B-terminated TaB2(0001) with a Pt3Sn(111) overlayer was studied in ML-r2SCAN+rVV10 (remark: this method failed a lab check), where its ideal work of separation (W_sep) equals 2.76 J/m2.
Within ML-r2SCAN+rVV10, AgMg(110) on MoB(110) (α-MoB structure) (remark: this method failed a lab check) is found to have an ideal work of separation (W_sep) of 2.42 J/m2.
TeO2(100) with a K(110) overlayer was studied in ML-r2SCAN+rVV10 (remark: this method failed a lab check), where its ideal work of separation (W_sep) equals 1.39 J/m2.
Sb(0001) on Mo-ended Mo3Si(110) (A15 structure) was studied in ML-r2SCAN+rVV10 (remark: this method failed a lab check), where its ideal work of separation (W_sep) equals 2.46 J/m2.
AlN(11−20) with an Al3Sc(111) overlayer was studied in ML-r2SCAN+rVV10 (remark: this method failed a lab check), where its ideal work of separation (W_sep) equals 1.88 J/m2.
Ni(111) on Sc2Si2O7(111) (thortveitite structure) was studied in ML-r2SCAN+rVV10 (remark: this method failed a lab check), where its ideal work of separation (W_sep) equals 1.10 J/m2.
Cr(110) on ZrSi(210) (FeB structure) was studied in ML-r2SCAN+rVV10 (remark: this method failed a lab check), where its ideal work of separation (W_sep) equals 3.46 J/m2.
LaAlO3(10−10) with a Pb(111) overlayer was studied in ML-r2SCAN+rVV10 (remark: this method failed a lab check), where its ideal work of separation (W_sep) equals 0.47 J/m2.